Machine-learning estimates, not calculations

Mg (10-10) [P63/mmc]/Ti (10-10) [P63/mmc] junction by ML-r2SCAN+rVV10 => W_sep 2.36 J m-2
TiSi2 (010) [Fddd]/MnGa (001) [P4/mmm] junction by ML-r2SCAN+rVV10 => W_sep 3.15 J m-2
Al3Sc(111) on BaF2(111) (fluorite structure) by ML-r2SCAN+rVV10 (remark: this method failed a lab check: a work of adhesion's change between two substrates) => W_sep 0.55 J m-2
Fd-3m LaRh2(111) on P63/mmc Ti3SiC2(0001) by ML-r2SCAN+rVV10 => W_sep 3.95 J m-2